Neural-network predictions for real and hypothetical materials

ML-DFT (r2SCAN) run on intermetallic Sr2CoIr3In4 (space group P-4m2) finished: bulk resistivity × electron mean free path = 24.4 ×10⁻¹⁶ Ω m²
ML-DFT (r2SCAN) run on intermetallic La2Ag2In (space group C2/m) finished: bulk resistivity × electron mean free path = 23.9 ×10⁻¹⁶ Ω m²
ML-r2SCAN+rVV10 run on palladium gold telluride Pd2AuTe (space group Cmcm) finished: bulk resistivity × electron mean free path = 14.9 ×10⁻¹⁶ Ω m²
ML-DFT (r2SCAN) run on intermetallic Tb4CoGa12 (space group Im-3m) finished: bulk resistivity × electron mean free path = 24.1 ×10⁻¹⁶ Ω m²
ML-DFT (r2SCAN) run on intermetallic Sc3AgAu2 (space group P4/mmm) finished: bulk resistivity × electron mean free path = 10.7 ×10⁻¹⁶ Ω m²
ML-DFT (r2SCAN) run on intermetallic ScY2Al (space group P4/mmm) finished: bulk resistivity × electron mean free path = 22.7 ×10⁻¹⁶ Ω m²
ML-DFT (r2SCAN) run on strontium platinum tantalum oxide SrPtTaO6 (space group P312) finished: bulk resistivity × electron mean free path = 104 ×10⁻¹⁶ Ω m²
ML-DFT (r2SCAN) run on intermetallic MnRuPtAl (space group F-43m) finished: bulk resistivity × electron mean free path = 17.5 ×10⁻¹⁶ Ω m²
ML-DFT (r2SCAN) run on MgAuZn (space group P-62m) finished: bulk resistivity × electron mean free path = 12.5 ×10⁻¹⁶ Ω m²
ML-DFT (r2SCAN) run on Sr3Mn4Cu4 (space group I-43m) finished: bulk resistivity × electron mean free path = 45.4 ×10⁻¹⁶ Ω m²
ML-DFT (r2SCAN) run on Mg4Ti2Ga5CoPd3 (space group P-3m1) finished: bulk resistivity × electron mean free path = 21.0 ×10⁻¹⁶ Ω m²
ML-DFT (r2SCAN) run on intermetallic ErCd3 (space group P1) finished: bulk resistivity × electron mean free path = 20.3 ×10⁻¹⁶ Ω m²
ML-DFT (r2SCAN) run on La2SbTe2 (space group I4/mmm) finished: bulk resistivity × electron mean free path = 30.3 ×10⁻¹⁶ Ω m²
ML-DFT (r2SCAN) run on Ti4CoIr2Ru (space group P4mm) finished: bulk resistivity × electron mean free path = 14.7 ×10⁻¹⁶ Ω m²
ML-DFT (r2SCAN) run on intermetallic BaRh5 (space group Cm) finished: bulk resistivity × electron mean free path = 12.1 ×10⁻¹⁶ Ω m²
ML-DFT (r2SCAN) run on Zr3Rh4Ge4 (space group Immm) finished: bulk resistivity × electron mean free path = 18.8 ×10⁻¹⁶ Ω m²